Learned estimates of DFT results for known or invented materials

With ML-r2SCAN+rVV10, we obtain for Na2CdSF2 [#129] a crystal binding energy relative to isolated atoms of 3.6 eV atom⁻¹.